A fitted model's guesses for materials that may not exist (not calculations).

When a ZnₓCd₁₋ₓSe (x = 0.625)/MgSe₁₋ₓTeₓ (x = 0.25) heterostructure, coherently strained to (110)-oriented GaSb is calculated with ML-HSE06 + SOC, the predicted first layer's gap is 1.28 eV.
We ran ML-HSE06 + SOC on a Ge/InₓGa₁₋ₓAs (x = 0.375) heterostructure, coherently strained to (001)-oriented Si₀.₂₅Ge₀.₇₅ and found that its predicted first layer's gap is 0.72 eV.
When a HgₓZn₁₋ₓTe (x = 0.625)/CdₓMg₁₋ₓTe (x = 0.6875) heterostructure, coherently strained to (001)-oriented CdS₀.₃₇₅Te₀.₆₂₅ is calculated with ML-HSE06 + SOC, the predicted first layer's gap is 0.396 eV.
When an In₀.₁₂₅Ga₀.₈₇₅As₀.₂₅Sb₀.₇₅/In₀.₃₇₅Al₀.₆₂₅As₀.₆₈₇₅Sb₀.₃₁₂₅ heterostructure, coherently strained to (001)-oriented InAs is calculated with ML-HSE06 + SOC, the predicted first layer's gap is 0.353 eV.